| Crystal | Method | Remark | W_sep [J m⁻²] |
|---|---|---|---|
| bilayer of Ni2AsTe2 | ML-r2SCAN+rVV10 | this method failed a lab check | 0.379 |
| bilayer of AcAgP2Se6 | ML-r2SCAN+rVV10 | this method failed a lab check | 0.264 |
| bilayer PdGeTe | ML-r2SCAN+rVV10 | this method failed a lab check | 0.480 |
| bilayer EuBr2(H2O)2 | ML-r2SCAN+rVV10 | this method failed a lab check | 0.469 |
| bilayer of TiSe | ML-r2SCAN+rVV10 | this method failed a lab check | 0.436 |
| bilayer of Sn2ITe2 | ML-r2SCAN+rVV10 | this method failed a lab check | 0.298 |
| bilayer (IO)2SO4 | ML-r2SCAN+rVV10 | this method failed a lab check | 0.266 |
| bilayer of PdOS | ML-r2SCAN+rVV10 | this method failed a lab check | 0.397 |
| bilayer V2Te | ML-r2SCAN+rVV10 | this method failed a lab check | 0.424 |
| bilayer of CuTe2Cl | ML-r2SCAN+rVV10 | this method failed a lab check | 0.329 |
| bilayer V | ML-r2SCAN+rVV10 | this method failed a lab check | 0.400 |
| bilayer Pt2NbS2 | ML-r2SCAN+rVV10 | this method failed a lab check | 0.438 |
| bilayer of Nb2CuS4 | ML-r2SCAN+rVV10 | this method failed a lab check | 0.404 |
| bilayer of LuBr2 | ML-r2SCAN+rVV10 | this method failed a lab check | 0.204 |
| bilayer Pt2AlS3 | ML-r2SCAN+rVV10 | this method failed a lab check | 0.455 |
| bilayer of VRuS4 | ML-r2SCAN+rVV10 | this method failed a lab check | 0.378 |
| bilayer of VNi2Se2 | ML-r2SCAN+rVV10 | this method failed a lab check | 0.390 |
| bilayer of MgThBr6 | ML-r2SCAN+rVV10 | this method failed a lab check | 0.279 |
| bilayer SiAs | ML-r2SCAN+rVV10 | this method failed a lab check | 0.257 |
| bilayer of SnNbS4 | ML-r2SCAN+rVV10 | this method failed a lab check | 0.310 |
| bilayer of NbCoTe4 | ML-r2SCAN+rVV10 | this method failed a lab check | 0.365 |
| bilayer of Sb2Se2S | ML-r2SCAN+rVV10 | this method failed a lab check | 0.297 |
| bilayer of InSiTe | ML-r2SCAN+rVV10 | this method failed a lab check | 0.258 |
| bilayer of HfTeS | ML-r2SCAN+rVV10 | this method failed a lab check | 0.278 |